Machine-learned estimates follow: all values approximate what the named method would give, and none is a calculation or measurement. Some random noise has been added.

For a system consisting of the In_Ge substitutional defect and Fe occupying one Si site side by side in SiGe, ordered as zinc blende (the real alloy is random), the ML-estimated HSE06 neutral complex binding energy is 0.42 eV.
Applied to interstitial Cl in the first coordination shell of Fe on the Sc sublattice in Sc2O3, ML-estimated HSE06 gives the pair binding energy (energy of the isolated neutral defects minus that of the neutral pair) as about 2.4 eV.
Checked the ML-estimated r2SCAN segregation energy per atom (most stable interface position minus a position inside the semiconductor) for an interstitial Ni atom at the boundary between Si(110) and a film of Ir (remark: an idealized interface) and got about -1.6 eV.
For the In_Si substitutional defect at the interface of Si(110) with an overlayer of ErSi (remark: an idealized interface), the ML-estimated r2SCAN interfacial segregation energy is -0.9 eV.
The ML-estimated r2SCAN result for the interface segregation energy of Mg on a host lattice site at the buried interface of Ca5Ge3-covered Si(110) (remark: an idealized interface) is about -2.9 eV.
The short answer is that the ML-estimated HSE06 defect-pair binding energy for a pair of adjacent defects in Si (Fd-3m) comprising one Mn atom in an interstitial position and a single As atom replacing Si (remark: all defects neutral) is 0.39 eV.
The ML-estimated HSE06 result for the pair stabilization energy (energy saved by combining two neutral defects into a neutral complex) of the nearest-neighbour pair of a single O interstitial and an extra Na atom between lattice sites in orthorhombic Si2N2O is 3.7 eV.
Turning to the nearest-neighbour pair of Cu occupying one Ga site and an empty Ga lattice site in In0.5Ga0.5As, with In and Ga in alternate (001) planes (the real alloy is mostly random), the ML-estimated HSE06 pair binding strength (energy by which the neutral pair lies below its separate neutral constituents) amounts to 0.7 eV.
We report the ML-estimated r2SCAN relaxed film-substrate work of separation for a layer of Ce(001) on a substrate of TaSi2(10-11) (C40 structure) with an amount of B equivalent to 1 ML sandwiched between them (remark: not checked against measurements) as 2.84 J/m².
Note that the ML-estimated r2SCAN segregation energy (best interface site versus semiconductor bulk, negative values favour pile-up) for Cl at an interstitial site in the interfacial region of C49-TiSi2/Ge(001) (remark: an idealized interface) is -4.3 eV.
With exchange and correlation described by ML-estimated HSE06, the binding energy (separated minus paired, all defects neutral) for the 1NN complex of the Fe interstitial with the V_S defect in zinc-blende ZnS is 2.5 eV.
This section concerns an interstitial Cu atom directly beside substitutional Ru on the Si site in SiGe, ordered as zinc blende (the real alloy is random) (remark: all defects neutral), whose pair binding energy in ML-estimated HSE06 is about 1.5 eV.
System: an interface holding 2.0e14 F atoms per square centimetre between Tl(0001) and Si2N2O(110) (sinoite structure) (remark: this method failed its lab check); functional: ML-estimated r2SCAN+rVV10; impurity-modified work of separation: about 1.1 J/m2.
When TiSi-ended Ti5Si3(10-11) (Mn5Si3 structure) coated with In(101), with a sheet density of 7.4e14 H atoms per cm² at the boundary (remark: not checked against measurements) is treated with ML-estimated r2SCAN, the interfacial work of separation is about 1.2 J/m².
With ML-estimated r2SCAN, the segregation energy (minimum dopant energy over interface sites minus its energy within the semiconductor) for the Ti interstitial at the plane of contact between Zr5Ge3 (Mn5Si3 type) and Si(110) (remark: an idealized interface) is about -2.5 eV.
For reference, the ML-estimated r2SCAN+rVV10 impurity-modified work of separation for Au(111) deposited over O at a coverage of 0.42 ML on rutile-type SnO2(110) (remark: this method failed a lab check: a work of adhesion's change between two substrates) is 1.54 J/m2.
Here the separation energy per unit area (after relaxation, impurity kept on the side that minimizes the energy) for CuZn(110) bonded to Zr-ended 211 MAX-type Zr2SnC(0001) with 7.1 atoms of P per square nanometre in between (remark: this method has passed no lab check, and failed one on pairs that react) is given by ML-estimated r2SCAN+rVV10 as 2.4 J/m².
